# ML estimates for materials that may not exist (not first-principles results)

Compound, Space group, Method, ρλ product along the best axis [×10⁻¹⁶ Ω m²]
V6Ta5Si, Immm, ML-r2SCAN, 10.2
rhombohedral Sr₆LuCo₃Sn₆Pd₃, "R3m, no. 160", ML-r2SCAN+rVV10, 31.1
ZrBi3Zn, C2/m, ML-r2SCAN, 17.5
YP2, Pnma, ML-r2SCAN, 26.8
YPd3Sn, Pmmn, ML-r2SCAN, 12.4
monoclinic NaEuZn₁₄Ge, "C2/c, no. 15", ML-r2SCAN, 16.9
orthorhombic Ca₈Y₃AlCu₄, "Cmmm, no. 65", ML-r2SCAN, 24.9
orthorhombic Mn₃TaIr₄, "Cmmm, no. 65", ML-r2SCAN, 13.8